Estimated by a model fitted to DFT

Within estimated r²SCAN+rVV10, the tetragonal Cu2ZnSnSe4 (001)/orthorhombic SrSnO3 (101) interface is found to have an ideal work of separation (W_sep) of 1.6 J/m2.
Within estimated r²SCAN+rVV10, the cubic ZrC (100)/monoclinic TiS3 (001) interface (remark: this method failed a lab check: work of separation) is found to have an ideal work of separation (W_sep) of 1.5 J/m2.
I4/mcm Ta2B(211) on Fm-3m CaO(100) was studied in estimated r²SCAN+rVV10 (remark: this method failed a lab check: work of separation), where its ideal work of separation (W_sep) equals 1.1 J/m2.
Within estimated r²SCAN+rVV10, the tetragonal Nb21S8 (100)/orthorhombic PdGe (101) interface is found to have an ideal work of separation (W_sep) of 2.7 J/m2.
Within estimated r²SCAN+rVV10, the hexagonal Zr (0001)/hexagonal Zr5Si3 (10-10) interface is found to have an ideal work of separation (W_sep) of 3.7 J/m2.
Within estimated r²SCAN+rVV10, R-3 Pd20Te7(01-12) on R32 Ni3S2(01-12) is found to have an ideal work of separation (W_sep) of 2.1 J/m2.
Within estimated r²SCAN+rVV10, the cubic MgAg (111)/InSe (0001) [P63/mmc] interface (remark: this method failed a lab check: work of separation) is found to have an ideal work of separation (W_sep) of 0.6 J/m2.
Within estimated r²SCAN+rVV10, the β-Co (100)/orthorhombic SrHfO3 (010) interface (remark: this method failed a lab check: work of separation) is found to have an ideal work of separation (W_sep) of 1.4 J/m2.